Task: estimate the ML-r2SCAN, quasi-harmonic to first order result for Hf2GaWAl3 (No. 139).
Answer: α_V/3 at 300 K (r2SCAN) 8.3 ×10⁻⁶ K⁻¹